Properties predicted by machine learning for materials that may not exist (not first-principles results)

Compound	Symmetry	Functional	Debye temperature [K]
Ni3GeBAs3Se4	P-1	ML-DFT-r2SCAN	355
Co2YN4	I4/mmm	ML-DFT-r2SCAN	509
Hg3CdMg12N4	Cmcm	ML-DFT-r2SCAN	374
Al16AgO24	C2/m	ML-DFT-r2SCAN	771
Ir2RuV3	I-42d	ML-DFT-r2SCAN	417
InTiRuIr	F-43m	ML-DFT-r2SCAN	397
Ga2Sc2MgY	P-3m1	ML-DFT-r2SCAN	382
Ga2TeSe2	I4_1md	ML-DFT-r2SCAN	214
W2Ni6Ga4Mg	P2_1/c	ML-DFT-r2SCAN	363
m-MgB12C2	-	ML-DFT-r2SCAN	1036
AlMgLa	P-62m	ML-DFT-r2SCAN	331
Ni3Er2B6	Cmmm	ML-DFT-r2SCAN	637
RuAl4MnMg2	F-43m	ML-DFT-r2SCAN	518
Cr2TeS	P63/mmc	ML-DFT-r2SCAN	271
CaHf3N4	R-3m	ML-DFT-r2SCAN	556
Ir7Ti4Ge6	Im-3m	ML-DFT-r2SCAN	379